Estimates for ideal, clean interfaces

Crystal	Method	Remark	Result
film of tetragonal ZnGa₂Te₄ (100) on delafossite CuCrO₂ (01-12)	estimated r2SCAN+rVV10	-	work of separation (WoS) 0.56 J/m2
film of L21 Co₂FeSi (110) on orthorhombic Na₂PtO₂ (001)	estimated r2SCAN+rVV10	this method failed a lab check: work of separation	work of separation (WoS) 1.14 J/m2
film of hexagonal Sr (10-10) on cubic TiRu (100)	estimated r2SCAN+rVV10	-	work of separation (WoS) 2.2 J/m2
P4/mmm FePt(101) on Fd-3m NdPt2(110)	estimated r2SCAN+rVV10	-	work of separation (WoS) 3.16 J/m2
film of cubic RuAl (110) on cubic LuPd (111)	estimated r2SCAN+rVV10	-	work of separation (WoS) 3.37 J/m2
film of rhombohedral Sb (0001) on monoclinic YTaO₄ (010)	estimated r2SCAN+rVV10	this method failed a lab check: work of separation	work of separation (WoS) 0.35 J/m2
film of hexagonal NbSe₂ (0001) on cubic Co₂MnSi (111)	estimated r2SCAN+rVV10	-	work of separation (WoS) 2.08 J/m2
film of hexagonal Dy (10-11) on monoclinic Nb₂Se (001)	estimated r2SCAN+rVV10	-	work of separation (WoS) 2.21 J/m2
film of tetragonal TiH₂ (101) on cubic LiBr (110)	estimated r2SCAN+rVV10	this method failed a lab check: work of separation	work of separation (WoS) 0.32 J/m2
film of cubic Cu₃Au (110) on hexagonal Ru (10-11)	estimated r2SCAN+rVV10	-	work of separation (WoS) 3.86 J/m2
film of cubic YSb (100) on α-Ti₃SiC₂ (10-12)	estimated r2SCAN+rVV10	-	work of separation (WoS) 1.56 J/m2
I4/mcm W5Si3(100) on I41/amd Mo2N(001)	estimated r2SCAN+rVV10	-	work of separation (WoS) 2.85 J/m2
film of α-Pt₂Si (100) on rock-salt ThP (100)	estimated r2SCAN+rVV10	-	work of separation (WoS) 2.19 J/m2
film of antiperovskite Ti₃InN (100) on rhombohedral CuInO₂ (11-20)	estimated r2SCAN+rVV10	this method failed a lab check: work of separation	work of separation (WoS) 2.96 J/m2
P63/mmc Ti(0001) on Pm-3m NbRh3(110)	estimated r2SCAN+rVV10	-	work of separation (WoS) 5.57 J/m2
CuAu (101)–rock salt-structured VC (001) interface	estimated r2SCAN+rVV10	this method has passed no lab check, and failed one on pairs that react	interfacial cleavage energy 1.95 J/m2